Compound & Symmetry & System & Method & Remark & Result \\
\hline
SiYOx glass (Si:Y = 50:50) & - & - & ML-DFT-r2SCAN & a learned potential made the glass & predicted gap with tail states 4.6 eV \\
tetragonal ordered Sc3.5In1.5N & I4/mmm & - & ML-r2SCAN+rVV10 & - & predicted band gap 0.0 eV \\
Rh(001) in contact with HfSi(210) & - & - & ML-r2SCAN+rVV10 & this method failed a lab check & work of separation 5.1 J/m² \\
Ti2VMo2 & P4mm & (112) surface & ML-BEEF-vdW, on RPBE's structures & - & adsorption energy of CO by BEEF-vdW -2.7 eV \\
NaAlF4(010) [Cmcm] deposited on Zn3P2(101) [P4_2/nmc] & - & - & ML-r2SCAN+rVV10 & this method failed a lab check & work of separation 0.3 J/m² \\
tetragonal Hf2Ti4Ge3In3 & P4mm & - & ML-DFT-r2SCAN & - & predicted band gap 0.0 eV \\
triclinic Cs11BaYZr5As12 & P1 & - & ML-r2SCAN and r2SCAN+rVV10 & - & static permittivity 12 \\
yttrium scandium potassium oxide glass (Sc/(Y+Sc+K) = 0.13, K/(Y+Sc+K) = 0.07) & - & - & ML-r2SCAN+rVV10 & a learned potential made the glass & formation energy -3.7 eV/atom \\